All values below are estimates from a machine-learned model of what the named method would give, not calculations or measurements. Some random noise has been added.

For reference, the estimated HSE06 association energy (> 0 is attractive) for neutral pair from neutral constituents for Hf on Ga's site next to interstitial Cl in zinc-blende GaAs (F-43m) is 2.08 eV.
Result for the Co_i-Bi_Cd complex in cubic CdTe, estimated HSE06 level, pair binding energy (isolated defects minus complex) for neutral defects: 1.6 eV.
The predicted binding energy (positive if they attract) (between neutral defects) for a Si vacancy next to Ge-site Cr (V_Si–Cr_Ge) in zinc-blende Si0.5Ge0.5 (F-43m, No. 216, ordered arrangement of the alloy atoms), using estimated HSE06, is 2.1 eV.
For Sn on the Ge sublattice at the junction of Mo and Ge (110) (remark: an idealized interface), the estimated r2SCAN dopant segregation energy (positive if the dopant prefers the semiconductor interior to every interface site) is about -0.82 eV.
Result for ZrN (001) coated with Ag (111), with Mn at a dose of 9.5e14 cm^-2 at the boundary (remark: not checked against measurements), estimated r2SCAN level, relaxed work of separation: 2.4 J m-2.
The estimated r2SCAN best-site segregation energy (interface minus semiconductor interior) for the Ta_i defect at the plane of contact between Sc3Si5 and Si (100) (remark: an idealized interface) is -2.1 eV.
System: Pt incorporated on the Be sublattice paired with In incorporated on the Be sublattice (Pt_Be–In_Be) in wurtzite beryllia (P6_3mc, hexagonal); functional: estimated HSE06; association energy for neutral defects (positive = bound): 1.17 eV.
Using estimated r2SCAN, we find that the segregation energy per dopant atom for one Bi atom in place of a host Si atom where amorphous Ba0.8La0.2O1.1 meets Si (100) (remark: an idealized interface; a learned potential made the glass) is -0.6 eV.
Going by estimated HSE06, the E_bind for neutral pair from neutral constituents (> 0 is attractive) for the C–H complex (C_B–H_i) in B1 N1 (F-43m) should be 2.0 eV.
For the binding energy E$_{b}$ (> 0 is attractive) for neutral pair from neutral constituents for an interstitial vanadium atom next to an interstitial Au atom in o-hafnia (Pca2$_{1}$), the estimated HSE06 value is 2.41 eV.
Estimated r2SCAN segregation energy (energy change on moving the dopant from inside the semiconductor to its most stable interface site) for an interstitial B atom at the interface that Si (110) forms with La (remark: an idealized interface): about -2.98 eV.
Estimated r2SCAN best-site segregation energy for the Al-on-Si substitution at the interface between amorphous Sc0.8Y0.2O1.5 and Si (100) (remark: an idealized interface; a learned potential made the glass): about -0.4 eV.
Estimated HSE06 predicts the binding energy E<sub>b</sub> for neutral defects (positive means attraction) for the H-La pair (H<sub>i</sub>–La<sub>Ge</sub>) in zincblende SiGe (F-43m, ordered alloy) to be about 2.4 eV.
We report the estimated r2SCAN relaxed separation work (lower of the values for leaving the impurity on the film or on the substrate) for Mo (110) on La2SiO5 (-101) with 3.5 atoms of F per square nanometre where the two meet (remark: not checked against measurements) as about 1.02 J m-2.
If you need the segregation energy for Sb on a host lattice site at the Ti (hcp)/Si (110) interface (remark: an idealized interface), estimated r2SCAN gives -1.3 eV.
Property: segregation energy (energy change on moving the dopant from inside the semiconductor to its most stable interface site); system: Co at an interstitial site in the interfacial region of ReSi/Si (111) (remark: an idealized interface); estimated r2SCAN value: -1.7 eV.
Question: For a single N atom replacing Si in the interfacial region of HfOs/Si (110) (remark: an idealized interface), what is the segregation energy (best interface site versus semiconductor bulk, negative values favour pile-up) in estimated r2SCAN? Answer: -2.66 eV.
